Machine-learning estimates, not calculations

compound  method  remark  result
film of TiSi (110) [Pnma] on Sc4C3 (110) [I-43d]  surrogate r2SCAN+rVV10  this method failed a lab check: work of separation  ideal work of separation (W_sep) 2.7 J/m^2
film of CoGa3 (100) [P42/mnm] on MoC (10-10) [P-6m2]  surrogate r2SCAN+rVV10  -  ideal work of separation (W_sep) 3.1 J/m^2
film of PdGe (011) [Pnma] on TaB2 (0001) [P6/mmm]  surrogate r2SCAN+rVV10  -  ideal work of separation (W_sep) 3.3 J/m^2
F-43m GaAs(110) on R-3m KDyS2(0001)  surrogate r2SCAN+rVV10  -  ideal work of separation (W_sep) 0.2 J/m^2
film of Pd (111) [Fm-3m] on BaNiF6 (11-20) [R-3m]  surrogate r2SCAN+rVV10  this method failed a lab check: work of separation  ideal work of separation (W_sep) 1.1 J/m^2
Fm-3m PtSn2(111) on Cc Cu2SnS3(010)  surrogate r2SCAN+rVV10  this method failed a lab check: work of separation  ideal work of separation (W_sep) 0.9 J/m^2
Sb (0001) on NbN (110)  surrogate r2SCAN+rVV10  this method has passed no lab check, and failed one on pairs that react  separation work 1.3 J/m^2
Pt3Sn(111) on YB2(10−11) (aluminium diboride structure)  surrogate r2SCAN+rVV10  this method has passed no lab check, and failed one on pairs that react  separation work 3.2 J/m^2
film of TiB2 (0001) [P6/mmm] on LaS (100) [Fm-3m]  surrogate r2SCAN+rVV10  -  ideal work of separation (W_sep) 2.7 J/m^2
film of TmMg (100) [Pm-3m] on Yb (110) [Fm-3m]  surrogate r2SCAN+rVV10  -  ideal work of separation (W_sep) 1.9 J/m^2
F-43m BeTe(110) on I4/mmm Bi2O2Se(112)  surrogate r2SCAN+rVV10  -  ideal work of separation (W_sep) 0.6 J/m^2
P6/mmm TaB2(0001) on P63/mcm Y5Ge3(10-10)  surrogate r2SCAN+rVV10  -  ideal work of separation (W_sep) 3.6 J/m^2